Estimates for ideal, clean interfaces

surrogate r2SCAN+rVV10 gives monoclinic Ga2O3 (100) grown on TiNiSn (100) a work of separation of 0.89 J/m^2.
surrogate r2SCAN+rVV10 gives P4/mbm Nb3B2(100) on C2/c Cu6Sn5(001) a work of separation of 3.63 J/m^2.
surrogate r2SCAN+rVV10 predicts that Fd-3m MgSc2S4(100) on P4/mmm TlAlF4(001) has a work of separation of 0.25 J/m^2.
surrogate r2SCAN+rVV10 gives Mo3Si (110) grown on IrGe (001) a work of separation of 4.04 J/m^2.
surrogate r2SCAN+rVV10 predicts that Pm-3m TbMg(110) on P21/m Bi2In4S9(001) (remark: this method failed a lab check: work of separation) has a work of separation of 2.54 J/m^2.
surrogate r2SCAN+rVV10 predicts that Nb6C5 (11-1) grown on Tm (10-10) has a work of separation of 3.75 J/m^2.
surrogate r2SCAN+rVV10 gives Nd2O2Se (0001) grown on Ca4As2O (101) a work of separation of 0.83 J/m^2.
surrogate r2SCAN+rVV10 gives Tm (10-10) grown on BaAg2 (011) a work of separation of 1.51 J/m^2.
surrogate r2SCAN+rVV10 predicts that Ir (100) grown on ferroelectric orthorhombic HfO2 (100) (remark: this method failed a lab check: work of separation) has a work of separation of 1.9 J/m^2.
surrogate r2SCAN+rVV10 predicts that NbAs (001) grown on Ti2O3 (0001) has a work of separation of 2.37 J/m^2.
surrogate r2SCAN+rVV10 predicts that Cu3Sn (001) grown on BaO (100) (remark: this method failed a lab check: work of separation) has a work of separation of 0.67 J/m^2.
surrogate r2SCAN+rVV10 gives cubic CuI (110) grown on SrF2 (110) a work of separation of 0.36 J/m^2.
surrogate r2SCAN+rVV10 gives Nb3Si (100) grown on Ni5Ge3 (110) a work of separation of 3.7 J/m^2.
surrogate r2SCAN+rVV10 gives OsP2 (010) grown on MgSiAs2 (100) a work of separation of 1.77 J/m^2.
surrogate r2SCAN+rVV10 predicts that Ge (111) grown on cubic CdS (111)A has a work of separation of 1.23 J/m^2.
surrogate r2SCAN+rVV10 predicts that Sm (0001) grown on Ti8C5 (01-12) has a work of separation of 2.57 J/m^2.